formula & space group & case & theory & remark & result \\
\hline
hexagonal Ge6 Ta6 Y1 & P6/mmm & - & ML-PBEsol & - & intrinsic resistivity at 300 K 47 uOhm cm \\
gallium arsenide–ZnS$_{1-x}$Se$_{x}$ (x = 0.75) heterointerface, strained to In$_{0.05}$Ga$_{0.95}$As (001) & - & - & ML-HSE06 + spin-orbit coupling & this method failed a lab check & valence band lineup (GaAs measured from ZnS$_{0.25}$Se$_{0.75}$) 1.0 eV \\
monoclinic Ge1 O3 Zn2 & C2/c & - & ML-r2SCAN & without LO-TO splitting & highest optical phonon frequency at Γ 749 1/cm \\
crystalline Hf$_{3}$MoC$_{4}$ on an a-HfO$_{2}$ substrate & - & - & ML-r2SCAN & a learned potential made the glass; this method failed a lab check & effective work function 4.1 eV \\
K2Pa2SnPdS6 & P-1 & (011) surface, from the bulk band edges & ML-r2SCAN & - & ionization potential 4.3 eV \\
interface between Cu$_{3}$Au(111) and scandium disilicate (110) & - & - & ML-r2SCAN+rVV10 with HSE06 band edges & - & electron injection barrier 2.1 eV \\
amorphous Si50Ta38Al12 oxynitride with 19% N & - & - & ML-HSE06 & a learned potential made the glass & estimated bandgap energy with band tails included 3.7 eV \\
cubic Hf1 Rh2 Sc1 & Fm-3m & - & ML-r2SCAN & - & estimated E$_{gap}$ 0.0 eV \\